Estimated by a model fitted to DFT

Si in Fd-3m, Ge migration by the interstitial mechanism, diamond-cubic, charge +1
functional: surrogate r2SCAN
migration barrier: 0.79 eV

2H-WSe2, Cl at an interstitial site paired with a Ga atom occupying a Se lattice site
functional: estimated HSE06
remark: shallow levels aren't counted
acceptor ionization energy (0/1-): 0.95 eV

HfSiO4 in I41/amd, tetragonal, Si monovacancy paired with a Ge atom occupying a Si lattice site
functional: ML-predicted HSE06
remark: shallow levels aren't counted
donor ionization energy (1+/0): 6.58 eV

wurtzite GaN, Li at an interstitial site paired with Cu at an interstitial site
functional: surrogate HSE06
binding energy for (Cu_i-Li_i) (q = +2) formed from Cu_i (q = +1) + Li_i (q = +1) (energy released on pairing): -0.14 eV

hexagonal La2O3 in P-3m1, interstitial C next to interstitial vanadium (V, which isn't a vacancy)
functional: estimated HSE06
binding energy for (C_i-vanadium_i) (q = -3) formed from C_i (q = -2) + vanadium_i (q = -1) (energy released on pairing): 0.84 eV

o-HfO2 in Pca21, orthorhombic, Sr atom occupying a Hf lattice site paired with a Ba atom occupying a Hf lattice site
functional: ML-predicted HSE06
binding energy for neutral defects (energy released on pairing): 1.16 eV

cubic InP in F-43m, cubic, Be at an interstitial site paired with a B atom occupying an In lattice site
functional: ML-estimated HSE06
remark: shallow levels aren't counted
(2+/0) thermodynamic transition level above the valence band edge: 1.16 eV

zinc-blende SiGe, Cu at an interstitial site paired with a Si monovacancy, ordered alloy phase
functional: ML-estimated HSE06
remark: shallow levels aren't counted
(1+/0) thermodynamic transition level above the valence band edge: 0.04 eV

4H-SiC in P63mc, Ag on C's site next to Ti on Si's site
functional: ML-estimated HSE06
binding energy for (Ag_C-Ti_Si) (q = +1) formed from Ag_C (q = +1) + Ti_Si (q = 0) (energy released on pairing): 1.07 eV

hexagonal GeO2, Fe at an interstitial site paired with a Mg atom occupying a Ge lattice site
functional: ML-HSE06
remark: shallow levels aren't counted
(2+/1+) thermodynamic transition level below the conduction band edge: 4.42 eV

β-Ga2O3 in C2/m, Zn on Ga's site next to interstitial F
functional: estimated HSE06
remark: shallow levels aren't counted
acceptor ionization energy (0/1-): 1.33 eV

alpha-Ge, O at a substitutional site paired with K at a substitutional site
functional: estimated HSE06
remark: shallow levels aren't counted
(1+/0) thermodynamic transition level above the valence band edge: 0.17 eV